| crystal | space group | theory | remark | result |
|---|---|---|---|---|
| Sr(111) on SiO2(101) (α-cristobalite structure) | - | ML-r2SCAN+rVV10 with HSE06 band edges | - | electron injection barrier 1.86 eV |
| ZrScRu2 (111) | P4/mmm, #123 | ML-DFT-r2SCAN | - | workfunction 4.00 eV |
| cubic Mg3NF3(100)/tetragonal potassium tetrachloropalladate(II) (001) | - | ML-r2SCAN+rVV10 with HSE06 band edges | - | valence-band edge of the film above that of the substrate 0.67 eV |
| In0.9375Ga0.0625As0.5P0.4375Sb0.0625/indium antimonide on InAs(110) | - | ML-HSE06 + SOC | this method failed a lab check | conduction-band edge of the second layer above that of the first layer 0.64 eV |